Learned estimates of DFT results for possibly hypothetical materials

Q: What does ML-r²SCAN+rVV10 with HSE06 band edges give for I4/mmm WSi2(110) on P42/mnm TiO2(101) (remark: this method failed a lab check)?
A: The n-type Schottky barrier height is 0.60 eV.